These calculated values have been blurred a little, so none is exact

compound & symmetry & case & method & E(2-/3-) - E$_{VBM}$ [eV] \\
\hline
monoclinic HfO2 & P21/c & Ca on Hf's site next to Ta on Hf's site & approximate hybrid DFT (HSE06) & 6.03 \\